Neural-network predictions.

crystal & symmetry & system & theory & remark & result \\
\hline
orthorhombic InTe₆Y₃ & #36 & - & ML-DD-r²SCANH with spin-orbit coupling & - & estimated band gap 1.45 eV \\
monoclinic Ag₂Cr₂GeS₆ & #12 & - & ML-DFT-r2SCAN & - & mean lattice thermal conductivity with one isotope of each element at 300 K by the Boltzmann equation in r2SCAN 6.0 W/(m K) \\
CaHfO3/NaTaO3 on LaAl0.75Sc0.25O3(001) & - & - & an ML model of a dielectric-dependent hybrid+SOC & this method failed a lab check & hole barrier from the first layer into the second 0.07 eV \\
tetragonal MgV₃ (001) & #129 & - & ML-RPBE & - & adsorption energy of H by RPBE -0.07 eV \\
a-ZnO-B₂O₃ (molar ratio 78.8:21.2) & - & - & ML-r²SCAN+rVV10 & a learned potential made the glass & Young's modulus 77 GPa \\
Zr3TiSb2 & Immm & - & ML-DFT-r2SCAN & - & plasma frequency 2.49 eV \\
VH₂/Si(100), with La segregation & - & - & ML-DFT-r2SCAN & - & interface energy 0.80 J/m² \\
In2SnGeN4 & Pc & Al on Ge's site & an ML model of the study of a defect (r²SCAN+rVV10, against HSE06's band edges, with one trapped carrier's self-interaction removed) & further charges may be stable & defect's formation energy in mid-gap, under the growth that favours it 0.55 eV \\
Pd(111) deposited on Ta₂O₅(111) & - & - & ML-r²SCAN+rVV10 with HSE06 band edges & - & electron barrier 1.67 eV \\
Sn3CuC2 & P63/mmc & - & ML-DFT-r2SCAN & - & plasma frequency 5.49 eV \\
a-As₅₂Te₃₅Ge₁₃ & - & - & ML-DFT-r2SCAN & a learned potential made the glass & static dielectric constant 19.9 \\
PbTiO₃/SrTi₀.₇₅Hf₀.₂₅O₃ heterojunction, coherently strained to (001)-oriented AgSbO₃ & - & - & an ML model of a dielectric-dependent hybrid+SOC & this method failed a lab check & electron barrier from the first layer into the second 0.16 eV \\
cubic Cu(110)/orthorhombic SrGa₂Te₄(010) & - & - & ML-r²SCAN+rVV10 & this method failed a lab check & work of separation 1.04 J/m² \\
a-SiO₂-Al₂O₃-SrO (molar ratio 65.9:11.7:22.3) & - & - & an ML model of a learned potential & - & density 2.82 g/cm³ \\
tetragonal Au₄Co (105) & #139 & - & ML-DFT-r2SCAN & - & work function 5.08 eV \\
La & P63/mmc & dilute Sr solute & ML-DFT-r2SCAN & - & heat of solution from its element 0.42 eV \\
a-Al₂O₃-MgO-SiO₂ (molar ratio 22:41.5:36.6) & - & - & ML-DFT-r2SCAN & a learned potential made the glass & estimated gap with tail states 4.13 eV \\
Pt₃Sn(111) deposited on ZnTiO₃(0001) & - & - & ML-r²SCAN+rVV10 with HSE06 band edges & - & electron barrier 2.33 eV \\
a-Te₄₆Ge₃₂Sb₁₁Se₁₁ & - & - & ML-DFT-HSE06 & a learned potential made the glass & estimated gap without tail states 1.31 eV \\
triclinic Ba₃K₂Mn₃Te₈Zn & #2 & - & ML-r²SCAN+rVV10 & - & bulk modulus 26.4 GPa \\
monoclinic Ba₁₆Mn₇O₃₂Sn & #8 & - & ML-HSEsol & - & formation energy -2.52 eV per atom \\
a-Ge₅₅S₂₆Se₁₉ & - & - & ML-r²SCAN with HSE06's shift & a learned potential made the glass; this method failed a lab check & estimated Tauc gap 0.71 eV \\
fergusonite-type yttrium orthovanadate & - & vanadium antisite on the Y site & ML-DFT-HSE06 & further charges may be stable & transition level above valence band (0/-1) 3.29 eV \\
Cmcm FeAl6(001) on Fd-3m Si(100), fit 4 & - & - & ML-r²SCAN+rVV10 & this method failed a lab check & work of separation 2.32 J/m² \\
LaScO₃/Sr₀.₅Pb₀.₅Sn₀.₅Ti₀.₅O₃ heterojunction, coherently strained to (001)-oriented LSAT & - & - & an ML model of a dielectric-dependent hybrid+SOC & this method failed a lab check & electron barrier from the first layer into the second -1.73 eV \\
monoclinic AcCaFeO₆V & #7 & - & ML-r²SCAN+U & - & shear modulus 82 GPa \\
Ag(001) deposited on BeAl₂O₄(100) & - & - & ML-r²SCAN+rVV10 with HSE06 band edges & - & electron barrier 5.27 eV \\
tetragonal AlCu₄GaO₂ & #136 & - & ML-DFT-r2SCAN & - & bulk modulus 145 GPa \\
Cu5Mo3RuPtO11 & P-6m2 & - & ML-DFT-r2SCAN & - & shear modulus 55 GPa \\
C16H18N2O9 & P1 & - & ML-r²SCAN+rVV10 & - & electron effective mass 9.1 electron masses \\
CaMoO4 & C2/c & (021) surface & ML-DFT-r2SCAN & - & ionization energy 6.77 eV \\
Y2AuGa10 & Cmmm & - & ML-DFT-r2SCAN & - & bulk modulus 79 GPa \\